Estimates, from a fitted model

Each compound, then its ML-estimated fundamental gap [electron volts]
Fe2H2PtO6 = 1.79
Cs2K2TiO4 = 4.15
hexagonal InGaBa1.8Co0.2O5 (space group P63/mmc) = 2.63
Rb3Bi1.3Sb0.7Br9 = 2.35
Cd3AsS4Br = 2.54
trigonal EuTl2SiS4 (space group P3121) = 1.94
Ce3SnB3S11 = 2.17
Zn0.2Ni0.8Ga38O58 = 4.79
ZnBiClO2 = 3.17
rhombohedral B4N (space group R-3m) = 2.82
K6Ta2.1Nb1.9S22 = 1.94
Cu2.3Tl0.7BiS3 = 1.01
BaIn2Se2Br4 = 2.69
orthorhombic Tl4PdI6 (space group Pbam) = 1.40
Sr2GeS4 = 3.11
BaSc2(Sb2O7)2 = 3.62